Estimates from a network trained on simulations (not first-principles results).

ML-r2SCAN meta-GGA gives a-Sn₀.₅Na₀.₃₈W₀.₁₂Ox (remark: a learned potential made the glass) a static dielectric constant of 12.3.

ML-r2SCAN meta-GGA gives a-In₀.₅₅Mg₀.₂₂W₀.₁₃Ga₀.₁Ox (remark: a learned potential made the glass) a static dielectric constant of 15.4.